Learned estimates of DFT results.

ML-r²SCAN+rVV10 run on trigonal Se(10-10) with a tetragonal Ba4As2O(001) overlayer (remark: this method failed a lab check) finished: interfacial work of separation = 0.95 J/m^2
ML-r²SCAN+rVV10 run on trigonal SiO2(10-10) with a 1:2 ordered perovskite Ba3MgNb2O9(11-20) overlayer (remark: this method failed a lab check) finished: interfacial work of separation = 2.86 J/m^2
ML-r²SCAN+rVV10 run on Pmc21 AlGaN2(100) [wurtzite (11-20)] on P21/c LaTaO4(100) (remark: this method failed a lab check) finished: interfacial work of separation = 1.71 J/m^2
ML-r²SCAN+rVV10 run on P212121 Rb2S5(001) on R3m BaTiO3(11-20) (remark: this method failed a lab check) finished: interfacial work of separation = 0.48 J/m^2
ML-r²SCAN+rVV10 run on cubic CeO2(110) with a tetragonal InGaAs2(100) [zincblende (110)] overlayer (remark: this method failed a lab check) finished: interfacial work of separation = 1.21 J/m^2
ML-r²SCAN+rVV10 run on cubic Cu3NbSe4(100) with a 4H SiC(11-20) overlayer (remark: this method failed a lab check) finished: interfacial work of separation = 1.03 J/m^2
ML-r²SCAN+rVV10 run on rhombohedral MgAl2Se4(0001) with a monoclinic AlGa3N4(010) [wurtzite (11-20)] overlayer (remark: this method failed a lab check) finished: interfacial work of separation = 0.31 J/m^2
ML-r²SCAN+rVV10 run on ZrSi2-type HfGe2(010) with a tetragonal Sn(100) overlayer (remark: this method failed a lab check) finished: interfacial work of separation = 1.81 J/m^2